At the ML-DD-r2SCANH with spin-orbit coupling level, Mg₃Cd₉Te₄O₈ [Cc, no. 9] shows a minimum direct energy gap less the fundamental gap with the dielectric-dependent hybrid DD-r²SCANH of 0.016 eV.

According to ML-DD-r2SCANH with spin-orbit coupling, CsYCdTe₃ [Cmcm, no. 63] has a minimum direct energy gap less the fundamental gap with the dielectric-dependent hybrid DD-r²SCANH of 0.070 eV.

According to ML-DD-r2SCANH with spin-orbit coupling, TlSbSe2 [Fd-3m] has a minimum direct energy gap less the fundamental gap with the dielectric-dependent hybrid DD-r²SCANH of 0.049 eV.

According to ML-DD-r2SCANH with spin-orbit coupling, TlCr6Cd5CuS16 [Cc] has a minimum direct energy gap less the fundamental gap with the dielectric-dependent hybrid DD-r²SCANH of 0.047 eV.